Approximate values from a learned model for possibly hypothetical materials.

According to ML-HSE06 on a learned potential's paths, Al migration by the vacancy mechanism in AlSbO4 [P-1] (charge: 3, path: the easiest) has a migration barrier of 2.6 eV.
At the ML-HSE06 on a learned potential's paths level, interstitial Ca diffusion in CaF2 (calcium difluoride) [I41/amd] (ion charge: 2, path: the easiest) shows a migration barrier of 1.0 eV.